Neural-network predictions for possibly hypothetical materials (not first-principles results).

When GaP0.75Sb0.25/In0.4375Ga0.5625As0.4375P0.5625 on GaAs(001) is calculated with ML-HSE06 + spin-orbit coupling (remark: this method failed a lab check), the electron barrier from the first layer into the second is -0.29 eV. When NaPdF$_4$ (C2/c) (at T = 300 K) is calculated with ML-r2SCAN+U, the isotopically pure lattice thermal conductivity is 2.19 W/(m K). When V$_6$Sn$_2$PoTe$_9$Se (Pm) is calculated with ML-r2SCAN, the formation energy is -0.47 eV per atom. We ran ML-r2SCAN+rVV10 on a-Zr$_{0.64}$Mg$_{0.26}$Ge$_{0.1}$O$_{1.74}$ (remark: a learned potential made the glass) and found that its Young's modulus is 131 GPa. We ran ML-r2SCAN on an amorphous SiO$_2$/HfO$_2$ stack with an oxide layer whose cations are 75% cesium and 25% praseodymium (remark: a learned potential made the glass; this method failed a lab check; the HfO2 is largely crystalline) and found that its threshold shift is -1.847 V. We ran ML-r2SCAN on Mn as a dilute alloying solute in silver (P6$_3$/mmc) and found that its heat of solution from its element is 0.23 eV. We ran ML-r2SCAN on a learned potential's paths on N interstitial migration in BiSc$_2$N$_2$ (I4/mmm) (path: the easiest) and found that its migration barrier is 0.70 eV. When CaMg15Ga28Ir6 (R-3m) is calculated with ML-r2SCAN, the formation energy is -0.34 eV per atom.